K3In13As10 in R3m, no. 160
functional: ML-r²SCAN+rVV10
mean electron effective mass: 0.114 m_e

Sr11H12CoN2O4 in P-1
functional: ML-r²SCAN+rVV10
mean electron effective mass: 5.5 m_e

NbAg7TeS7 in Pc, no. 7
functional: ML-r²SCAN
mean electron effective mass: 0.78 m_e

Sc5(HVO4)2(VO4)2·4H2O in C2/c
functional: ML-r²SCAN+U
mean electron effective mass: 12.3 m_e

CsGaLiP3O10 in C2, no. 5
functional: ML-r²SCAN
mean electron effective mass: 0.54 m_e

Cs2AgScF6 in C2/m
functional: ML-r²SCAN+rVV10
mean electron effective mass: 0.67 m_e

Ag2PdBr4 in P4/ncc, no. 130
functional: ML-r²SCAN
mean electron effective mass: 1.49 m_e

Ta3Nb3Fe4Co3O26 in P21/c, no. 14
functional: ML-r²SCAN+U
mean electron effective mass: 7.6 m_e

Li9WN5 in P-1, no. 2
functional: ML-r²SCAN
mean electron effective mass: 1.84 m_e

Se13H20I2O5 in P1, no. 1
functional: ML-r²SCAN+rVV10
mean electron effective mass: 2.28 m_e

C6H6ClCuNO3 in P-1, no. 2
functional: ML-r²SCAN+rVV10
mean electron effective mass: 21.8 m_e

BaNaGdO3 in Pna21
functional: ML-r²SCAN
mean electron effective mass: 0.70 m_e

ThZr2O6 in C2/c
functional: ML-r²SCAN
mean electron effective mass: 2.9 m_e

HgZnS2 in P3m1
functional: ML-HSE06 + spin-orbit coupling
mean electron effective mass: 0.137 m_e

BaCdO2 in P21/m, no. 11
functional: ML-r²SCAN
mean electron effective mass: 0.37 m_e

Sr2CrO4Cl in Pbcm, no. 57
functional: ML-r²SCAN+U
mean electron effective mass: 4.7 m_e

Ag2SbBS4 in Pna21
functional: ML-r²SCAN
mean electron effective mass: 0.78 m_e

KNb13O33 in Pmmm
functional: ML-r²SCAN
mean electron effective mass: 0.79 m_e

Cs2SrPbCl6 in Fm-3m, no. 225
functional: ML-r²SCAN+rVV10
mean electron effective mass: 0.71 m_e

BaSrZrSnO6 in F-43m, no. 216
functional: ML-r²SCAN
mean electron effective mass: 0.45 m_e

C10H8N14Zn in P-1, no. 2
functional: ML-r²SCAN+rVV10
mean electron effective mass: 10.3 m_e

Rb6Y2Cl7F7 in Pm
functional: ML-r²SCAN
mean electron effective mass: 4.7 m_e

C9H13NO5 in P-1
functional: ML-r²SCAN+rVV10
mean electron effective mass: 7.3 m_e

Cs8ScTlPo3Cl24 in P-4m2, no. 115
functional: ML-r²SCAN+rVV10
mean electron effective mass: 1.09 m_e

Ca4Sc3In4P2N13 in C2, no. 5
functional: ML-r²SCAN
mean electron effective mass: 0.44 m_e

Y4Te3S4 in C2/m, no. 12
functional: ML-r²SCAN+rVV10
mean electron effective mass: 0.50 m_e

LaAgSe2 in P2/m, no. 10
functional: ML-r²SCAN+rVV10
mean electron effective mass: 0.64 m_e

GaTi2Nb3O13 in P2/m, no. 10
functional: ML-r²SCAN
mean electron effective mass: 1.54 m_e

K2Rb2SnBr6 in Fm-3m, no. 225
functional: ML-r²SCAN+rVV10
mean electron effective mass: 0.73 m_e

LiCuIn2Te4 in I-4, no. 82
functional: ML-r²SCAN+rVV10
mean electron effective mass: 0.129 m_e

Sr4Ga3Ag2Se4F5 in P21, no. 4
functional: ML-r²SCAN
mean electron effective mass: 0.48 m_e

Li6LaAs3 in Pnma, no. 62
functional: ML-r²SCAN+rVV10
mean electron effective mass: 0.64 m_e